The numbers that follow are not calculations or measurements: all are machine-learned estimates of what the specified method would give. Some random noise has been added.

Based on surrogate HSE06, the interstitial detachment energy (cost of moving the added interstitial far from the cluster, all species neutral) for the defect in Si made by adding one W atom in an interstitial position to the dopant-decorated vacancy C3V is estimated at about 3.50 eV.
The pair binding energy (neutral pair from neutral constituents, energy cost of separating the pair) for the Ta-Te pair (Ta(Ca)–Te(F)) in CaF2 (Fm-3m), according to surrogate HSE06, is 6.5 eV.
The surrogate HSE06 pair binding energy (neutral pair from neutral constituents, positive = bound) for a complex of a lattice vacancy and a W interstitial defect in germanium is 2.84 eV.
For a film of Ta(110) on HfC(001) with 13.1 C atoms per square nanometre at the interface (remark: not checked against measurements), the work of separation expected from surrogate r2SCAN is 2.30 J m-2.
Property: pair binding energy (positive = bound) for neutral defects; system: Zn on the Si site next to La on the Si site in zinc-blende SiGe (F-43m, No. 216, an ordered alloy); surrogate HSE06 value: 1.0 eV.
For an extra S atom between lattice sites at the VIr3/Si(111) interface (remark: an idealized interface), the segregation energy at the surrogate r2SCAN level of theory is about -1.93 eV.
With exchange and correlation described by surrogate HSE06, the stepwise interstitial binding energy for Ti at an interstitial site bound to a vacancy with three Mg on neighbouring lattice sites in Ge (remark: all defects neutral) is 2.20 eV.
For Nb_Ge–Ag_i in Ge, the surrogate HSE06 binding energy of the complex (neutral defects, positive if bound) is about 1.9 eV.
The complex binding energy (neutral pair from neutral constituents, energy released on pairing) for the Hf_Si–Nb_i complex in zinc-blende Si0.5Ge0.5 (F-43m, chemically ordered alloy), according to surrogate HSE06, is 1.3 eV.
The surrogate HSE06 prediction for the binding energy (positive if they attract) (between neutral defects) of a defect pair of Fe at an interstitial site and Ta at an interstitial site in h-BN is about 1.76 eV.
We consider Pd at an interstitial site at the plane of contact between Ti (hcp) and Si(001) (remark: an idealized interface), for which the surrogate r2SCAN interfacial dopant segregation energy is -2.0 eV.
Entry for interstitial Ag next to interstitial Fe in diamond cubic Si (Fd-3m): surrogate HSE06 binding energy (positive if they attract) (between neutral defects) = about 0.8 eV.
For a pair of adjacent defects in ML MoS2 comprising the Bi_Mo substitutional defect and the S monovacancy, the association energy (energy released on pairing, with all species neutral) at the surrogate HSE06 level of theory is 2.63 eV.
For the relaxed work of separation of Al-ended Ti2AlN(0001) covered first with Cl at 7.5 atoms per nm² and then with Cd(0001) (remark: not checked against measurements), surrogate r2SCAN yields 0.08 J m-2.
The surrogate HSE06 result for the binding energy Eb for neutral pair from neutral constituents (isolated defects minus complex) of C on Si's site next to Cr on Si's site in diamond cubic Si (Fd-3m) is 0.6 eV.
The surrogate r2SCAN data give the interface segregation energy (lowest-energy interface site minus semiconductor bulk site) for one Sn atom in place of a host Si atom at the Sr5Ge3/Si(110) interface (remark: an idealized interface) as -1.2 eV.
